However they are worded, all statements below give machine-learned estimates of the named method's results, not calculations or measurements. Some random noise has been added.

According to ML-HSE, the interstitial trapping energy for the Cr interstitial added to a monovacancy with three Sn substituted in its first shell in α-Ge (remark: all defects neutral) equals about 2.05 eV.
For the Sn (100)/SrO (110) (rock salt structure) stack with B at 1.08 monolayer coverage between the layers (remark: not checked against measurements), the relaxed separation work expected from ML-r²SCAN is 0.70 J/m^2.
For a single Ga atom replacing Si at the plane of contact between Rh and Si (111) (remark: an idealized interface), the segregation energy (minimum dopant energy over interface sites minus its energy within the semiconductor) at the ML-r²SCAN level of theory is about -0.5 eV.
The ML-r²SCAN data give the solute segregation energy (energy with the dopant at its preferred interface site less that with it in the semiconductor) for Pd at an interstitial site placed at the CoSi-on-Ge (111) interface (remark: an idealized interface) as -1.1 eV.
ML-HSE puts the complex binding energy (neutral defects, energy cost of separating the pair) for a nearest-neighbor H_O–Re_Al pair in rhombohedral lanthanum aluminum oxide at 0.9 eV.
Here the association energy (neutral pair from neutral constituents, positive = bound) for the Zr_Si–H_Si center in zinc blende Si0.5Ge0.5 (an ordered alloy) is given by ML-HSE as about 1.9 eV.
Next is the Mo_i-Pt_i complex in zinc-blende GaAs (F-43m, cubic), where ML-HSE puts the pairing energy (neutral pair from neutral constituents, > 0 is attractive) at about 0.61 eV.
For the Eb (> 0 is attractive) for neutral pair from neutral constituents of a pair made of bismuth substituting for germanium and fluorine in an interstitial position in zinc-blende SiGe (atomically ordered alloy), ML-HSE yields 1.76 eV.
